ML-DFT (r2SCAN) predicts that Mo3Ti on amorphous ZrO2 (remark: a learned potential made the glass; this method failed a lab check) has an effective work function of 3.95 eV.
ML-DFT (r2SCAN) predicts that a crystalline PbTc gate on amorphous HfO2, interfacial oxygen 4.5 nm⁻² (remark: a learned potential made the glass; this method failed a lab check) has an effective work function of 4.71 eV.
ML-DFT (r2SCAN) predicts that a crystalline Hf3MoN4 gate on amorphous HfO2 (remark: a learned potential made the glass; this method failed a lab check) has an effective work function of 3.70 eV.
ML-DFT (r2SCAN) gives a largely disordered Cu3Nb gate on amorphous HfO2 (remark: a learned potential made the glass; this method failed a lab check) an effective work function of 3.94 eV.
ML-DFT (r2SCAN) predicts that a largely disordered PtY gate on amorphous ZrO2 (remark: a learned potential made the glass; this method failed a lab check) has an effective work function of 3.52 eV.
ML-DFT (r2SCAN) gives Os3Sc on amorphous HfO2 (remark: a learned potential made the glass; this method failed a lab check) an effective work function of 3.82 eV.
ML-DFT (r2SCAN) gives crystalline TaN on amorphous ZrO2 (remark: a learned potential made the glass; this method failed a lab check) an effective work function of 4.34 eV.
ML-DFT (r2SCAN) predicts that a largely disordered AlCu gate on amorphous Al2O3, interfacial oxygen 2 nm⁻² (remark: a learned potential made the glass; this method failed a lab check) has an effective work function of 3.83 eV.
ML-DFT (r2SCAN) gives a largely disordered Sc3Ir gate on amorphous ZrO2 (remark: a learned potential made the glass; this method failed a lab check) an effective work function of 3.52 eV.
ML-DFT (r2SCAN) gives VW on amorphous ZrO2 (remark: a learned potential made the glass; this method failed a lab check) an effective work function of 3.96 eV.
ML-DFT (r2SCAN) gives Hf3Al on amorphous Al2O3 (remark: a learned potential made the glass; this method failed a lab check) an effective work function of 3.67 eV.
ML-DFT (r2SCAN) gives an Au3Cr gate on amorphous HfO2, interfacial oxygen 4.5 nm⁻² (remark: a learned potential made the glass; this method failed a lab check) an effective work function of 5.44 eV.
ML-DFT (r2SCAN) gives a crystalline TiTaC2 gate on amorphous ZrO2 (remark: a learned potential made the glass; this method failed a lab check) an effective work function of 3.99 eV.
ML-DFT (r2SCAN) gives a crystalline Lu gate on amorphous Al2O3, interfacial oxygen 7 nm⁻² (remark: a learned potential made the glass; this method failed a lab check) an effective work function of 3.13 eV.
ML-DFT (r2SCAN) gives crystalline MoC on amorphous Al2O3 with 4.5 O/nm² between them (remark: a learned potential made the glass; this method failed a lab check) an effective work function of 4.53 eV.
ML-DFT (r2SCAN) gives a crystalline W3ZrN4 gate on amorphous ZrO2 (remark: a learned potential made the glass; this method failed a lab check) an effective work function of 4.24 eV.
ML-DFT (r2SCAN) gives a Cu3Al gate on amorphous Al2O3, interfacial oxygen 7 nm⁻² (remark: a learned potential made the glass; this method failed a lab check) an effective work function of 4.96 eV.
ML-DFT (r2SCAN) gives Mg3Zr on amorphous HfO2 (remark: a learned potential made the glass; this method failed a lab check) an effective work function of 3.28 eV.
ML-DFT (r2SCAN) gives a Zr3Ag gate on amorphous HfO2 (remark: a learned potential made the glass; this method failed a lab check) an effective work function of 3.52 eV.
ML-DFT (r2SCAN) gives a largely disordered AlCd gate on amorphous ZrO2 (remark: a learned potential made the glass; this method failed a lab check) an effective work function of 3.59 eV.
ML-DFT (r2SCAN) predicts that IrMg on amorphous HfSiO4 with 2 O/nm² between them (remark: a learned potential made the glass; this method failed a lab check) has an effective work function of 4.03 eV.
ML-DFT (r2SCAN) predicts that a CuMo gate on amorphous SiO2 (remark: a learned potential made the glass; this method failed a lab check) has an effective work function of 3.98 eV.
ML-DFT (r2SCAN) predicts that an AlZr gate on amorphous Al2O3, interfacial oxygen 4.5 nm⁻² (remark: a learned potential made the glass; this method failed a lab check) has an effective work function of 3.69 eV.
ML-DFT (r2SCAN) gives crystalline TcAlN2 on amorphous ZrO2 (remark: a learned potential made the glass; this method failed a lab check) an effective work function of 3.79 eV.
ML-DFT (r2SCAN) predicts that Al3Mg on amorphous Al2O3 with 7 O/nm² between them (remark: a learned potential made the glass; this method failed a lab check) has an effective work function of 3.34 eV.
ML-DFT (r2SCAN) predicts that In3Sn on amorphous HfO2 (remark: a learned potential made the glass; this method failed a lab check) has an effective work function of 4.03 eV.
ML-DFT (r2SCAN) predicts that a crystalline HfC gate on amorphous HfSiO4 (remark: a learned potential made the glass; this method failed a lab check) has an effective work function of 4.71 eV.
ML-DFT (r2SCAN) predicts that a LaBa gate on amorphous HfSiO4 (remark: a learned potential made the glass; this method failed a lab check) has an effective work function of 3.61 eV.
ML-DFT (r2SCAN) predicts that a largely disordered Ru3Lu gate on amorphous SiO2 (remark: a learned potential made the glass; this method failed a lab check) has an effective work function of 3.82 eV.
ML-DFT (r2SCAN) gives a Rh3Si gate on amorphous Al2O3, interfacial oxygen 4.5 nm⁻² (remark: a learned potential made the glass; this method failed a lab check) an effective work function of 5.56 eV.
ML-DFT (r2SCAN) gives a Cr3Ta gate on amorphous Al2O3 (remark: a learned potential made the glass; this method failed a lab check) an effective work function of 3.98 eV.
ML-DFT (r2SCAN) gives a crystalline RuW gate on amorphous ZrO2 (remark: a learned potential made the glass; this method failed a lab check) an effective work function of 4.14 eV.